# Output of a DFT surrogate for materials that may not exist (not first-principles results)

Crystal; Functional; Remark; Conduction band discontinuity ΔEc (positive if higher in the second layer) [eV]
In0.8125Al0.1875P0.8125Sb0.1875/In0.3125Ga0.6875As0.875P0.125 heterostructure (substrate: InAs(001)); ML-HSE06 + SOC; this method failed a lab check; -0.45
Ga0.3125In0.6875P/Al0.5Ga0.5As0.4375Sb0.5625 heterostructure (substrate: AlAs0.8125Sb0.1875(001)); ML-HSE06 + SOC; this method failed a lab check; 0.49
In0.5Ga0.5Sb/In0.8125Ga0.1875As0.375Sb0.625 on InP(001); ML-HSE06 + SOC; this method failed a lab check; -0.37
Cd0.5625Mg0.4375S0.5Se0.5/Al0.625Ga0.375As0.5P0.5 heterostructure (substrate: GaP(001)); ML-HSE06 + SOC; this method failed a lab check; 0.38